Estimates for ideal, clean interfaces

Calculations on P63/mmc TaS2(0001) on R-3 La4Ti3O12(0001) with ML-estimated r2SCAN+rVV10 (remark: this method failed a lab check: work of separation) yield an ideal work of separation (W$_{sep}$) of 0.62 J/m². With ML-estimated r2SCAN+rVV10, we obtain for Pb (111) (Fm$\bar{3}$m) on an AgGaSe$_2$ (103) (I$\bar{4}$2d) substrate (remark: this method failed a lab check: work of separation) an ideal work of separation (W$_{sep}$) of 0.75 J/m².